Estimated by a model fitted to DFT

Calculations on Be on Hf's site next to P on Hf's site in monoclinic HfO2 (space group P21/c) with ML-predicted hybrid DFT (HSE06) yield a complex binding energy (Be<sub>Hf</sub>′′ + P<sub>Hf</sub>′′′ -> (Be<sub>Hf</sub>-P<sub>Hf</sub>)′′′′′, isolated defects minus complex) of -0.48 eV.